Surrogate-model predictions

- NbIr3(111)/WS2(0001) stack: ML-estimated r2SCAN+rVV10 (remark: this method failed a lab check: work of separation) W_sep 1.39 J/m²
- WC(10-10)/PdAs2(100) stack: ML-estimated r2SCAN+rVV10 W_sep 2.03 J/m²
- CoSi(100)/TiO(20-1) stack: ML-estimated r2SCAN+rVV10 W_sep 2.65 J/m²
- Co2MnSn(100)/Ag(111) stack: ML-estimated r2SCAN+rVV10 W_sep 2.82 J/m²
- MgAu(111)/LaCuO3(01-12) stack: ML-estimated r2SCAN+rVV10 W_sep 4.6 J/m²
- NbTe4(110)/HfSiO4(101) stack: ML-estimated r2SCAN+rVV10 (remark: this method failed a lab check: work of separation) W_sep 0.55 J/m²
- IrO2(101)/Ta2N(0001) stack: ML-estimated r2SCAN+rVV10 W_sep 6.3 J/m²
- P63/mmc Zn(0001) on Cmce BaB2Se6(001): ML-estimated r2SCAN+rVV10 (remark: this method failed a lab check: work of separation) W_sep 0.38 J/m²
- ZrB2(0001)/Ni2B(211) stack: ML-estimated r2SCAN+rVV10 W_sep 5.09 J/m²
- Cu2CdSiSe4(010)/Nd2O3(0001) stack: ML-estimated r2SCAN+rVV10 W_sep 0.71 J/m²
- NdMg2(111)/MoGe2(001) stack: ML-estimated r2SCAN+rVV10 W_sep 2.81 J/m²
- Cmcm Sr2Ta2O7(010) on F-43m ScPdSb(110): ML-estimated r2SCAN+rVV10 W_sep 0.86 J/m²